Estimated by a model fitted to DFT

formula, theory, remark, work of separation [J/m²]
N-terminated TaN(11−21) (ε-TaN type) covered by Ag(111), ML-estimated r2SCAN+rVV10, "this method has passed no lab check, and failed one on pairs that react", 1.64
SnF3(110) deposited on SrBiO3(010), ML-estimated r2SCAN+rVV10, -, 1.76
tetragonal MoO2(100) deposited on TaAs(103), ML-estimated r2SCAN+rVV10, -, 0.81
AlInP2(112) [zincblende (110)] deposited on ZnSiAs2(110), ML-estimated r2SCAN+rVV10, -, 1.89
Fm-3m Pd(111) on Ibam Ba2ZnSb2(010), ML-estimated r2SCAN+rVV10, this method failed a lab check: work of separation, 2.07
IrSi(011) deposited on PdCoO2(01-15), ML-estimated r2SCAN+rVV10, -, 2.91
C2/c Cu6Sn5(110) on I-4 Cu2ZnSnSe4(100), ML-estimated r2SCAN+rVV10, this method failed a lab check: work of separation, 1.33
Ti3O(0001) deposited on BaAg5(0001), ML-estimated r2SCAN+rVV10, -, 3.13
K2HgO2(110) deposited on MgCN2(01-12), ML-estimated r2SCAN+rVV10, -, 0.51
calcite-type CaCO3(10−14) covered by Ag(001), ML-estimated r2SCAN+rVV10, this method failed a lab check: a work of adhesion's change between two substrates, 0.53
PdCu3(110) deposited on SnO(001), ML-estimated r2SCAN+rVV10, this method failed a lab check: work of separation, 1.64
LaH2(110) deposited on Al(111), ML-estimated r2SCAN+rVV10, -, 1.21
orthorhombic perovskite-type CaSnO3(001) covered by Ru(0001), ML-estimated r2SCAN+rVV10, this method failed a lab check: a work of adhesion's change between two substrates, 2.29
PdGe(011) deposited on Ru(10-10), ML-estimated r2SCAN+rVV10, -, 3.42
WC-terminated ζ-Fe2N-type W2C(110) covered by Cd(0001), ML-estimated r2SCAN+rVV10, "this method has passed no lab check, and failed one on pairs that react", 2.05
ScPd3(110) deposited on Cu2GeSe3(010), ML-estimated r2SCAN+rVV10, this method failed a lab check: work of separation, 2.3